Estimated by a model fitted to DFT

* palmierite-type Ba3V2O8 (0001)/monoclinic Nb2O5 (100): estimated r2SCAN+rVV10 work per unit area to separate the interface into two free surfaces 0.43 J m⁻²
* tetragonal Ti5Se4 (100)/hcp Os (0001): estimated r2SCAN+rVV10 work per unit area to separate the interface into two free surfaces 2.62 J m⁻²
* hexagonal YGa2 (0001)/cubic ScPt (111): estimated r2SCAN+rVV10 work per unit area to separate the interface into two free surfaces 2.8 J m⁻²
* P-3m1 MgO2H2(0001) on Pnma GdAlO3(110): estimated r2SCAN+rVV10 work per unit area to separate the interface into two free surfaces 1.4 J m⁻²
* trigonal MgBr2 (0001)/cubic Si (110): estimated r2SCAN+rVV10 work per unit area to separate the interface into two free surfaces 0.2 J m⁻²
* tetragonal Mo3B2 (201)/orthorhombic LaYO3 (001): estimated r2SCAN+rVV10 (remark: this method failed a lab check: work of separation) work per unit area to separate the interface into two free surfaces 2.29 J m⁻²
* Fm-3m CaF2(110) on P21/c LaTaO4(001): estimated r2SCAN+rVV10 work per unit area to separate the interface into two free surfaces 1.46 J m⁻²
* orthorhombic PdP2O6 (010)/cubic Ag3PO4 (100): estimated r2SCAN+rVV10 work per unit area to separate the interface into two free surfaces 0.52 J m⁻²
* cubic ScS (100)/pyroxene-type BiGaO3 (001): estimated r2SCAN+rVV10 (remark: this method failed a lab check: work of separation) work per unit area to separate the interface into two free surfaces 1.28 J m⁻²
* orthorhombic TiGe2 (010)/trigonal MgBe2N2 (0001): estimated r2SCAN+rVV10 (remark: this method failed a lab check: work of separation) work per unit area to separate the interface into two free surfaces 0.8 J m⁻²
* cubic YH2 (111)/α-Ti3SiC2 (0001): estimated r2SCAN+rVV10 work per unit area to separate the interface into two free surfaces 2.34 J m⁻²
* P-4m2 Si3Ge(112) [diamond structure (110)] on Pm-3m TlBr(110): estimated r2SCAN+rVV10 work per unit area to separate the interface into two free surfaces 0.81 J m⁻²
* Fm-3m TbAs(100) on P-421c Pd4Se(001): estimated r2SCAN+rVV10 work per unit area to separate the interface into two free surfaces 2.43 J m⁻²
* P4/nmm CaHI(001) on P-3m1 La2O2Se(01-11): estimated r2SCAN+rVV10 work per unit area to separate the interface into two free surfaces 0.3 J m⁻²
* cubic AcH2 (110)/cubic Mo3Ge (110): estimated r2SCAN+rVV10 work per unit area to separate the interface into two free surfaces 2.57 J m⁻²
* bcc Cs (111)/hexagonal WN (0001): estimated r2SCAN+rVV10 work per unit area to separate the interface into two free surfaces 1.93 J m⁻²
* cubic CuBr (110)/rhombohedral NaInS2 (10-14): estimated r2SCAN+rVV10 work per unit area to separate the interface into two free surfaces 0.47 J m⁻²
* hexagonal Zr (0001)/cubic LaRu2 (110): estimated r2SCAN+rVV10 work per unit area to separate the interface into two free surfaces 4.22 J m⁻²
* tetragonal SnF4 (001)/orthorhombic OsAs2 (101): estimated r2SCAN+rVV10 work per unit area to separate the interface into two free surfaces 0.63 J m⁻²
* Ce (111)/4H-type SiC (10−10): estimated r2SCAN+rVV10 (remark: this method failed its lab check) reversible work per unit area to separate the interface into two free surfaces 3.58 J m⁻²
* Pnma TiSi(110) on P63/mmc TiSe(10-10): estimated r2SCAN+rVV10 work per unit area to separate the interface into two free surfaces 1.73 J m⁻²
* orthorhombic PtGe2 (110)/tetragonal AuI (001): estimated r2SCAN+rVV10 (remark: this method failed a lab check: work of separation) work per unit area to separate the interface into two free surfaces 0.27 J m⁻²
* orthorhombic FeAl6 (111)/cubic BaTe (100): estimated r2SCAN+rVV10 (remark: this method failed a lab check: work of separation) work per unit area to separate the interface into two free surfaces 0.73 J m⁻²
* I-42m Cu2CdSiTe4(103) on Pmn21 Cu2ZnSiS4(010): estimated r2SCAN+rVV10 work per unit area to separate the interface into two free surfaces 0.31 J m⁻²